Values estimated by a neural network (not first-principles results)

* SPt4Si (space group F-43m): ML-DFT-r2SCAN bulk elastic modulus 182 GPa